Approximate values: calculated results with some random noise added.

The upper limit of the migration energy for three-dimensional diffusion for Ni interstitial migration in rhombohedral lithium metatantalate (R3c, #161, doubly positive, unpaired electrons: 2), according to approximate r2SCAN, is about 2.3 eV.
The predicted upper limit of the migration energy for three-dimensional diffusion for Cu interstitial migration in rhombohedral lithium metatantalate (R3c, #161, doubly positive, unpaired electrons: 1), using approximate r2SCAN, is about 1.28 eV.
This section concerns C migration by the interstitial mechanism in ZrSiO4 (I41/amd, zircon-type, charge +4), whose upper limit of the migration energy for three-dimensional diffusion in approximate r2SCAN is 2.97 eV.
Using approximate r2SCAN, we find that the upper limit of the migration energy for three-dimensional diffusion for Hf interstitial migration in rutile germanium(IV) oxide (P4₂/mnm, #136, doubly positive) (remark: At the lowest form or the saddle a carrier is only weakly bound, and spreads over much of the supercell) is 2.62 eV.
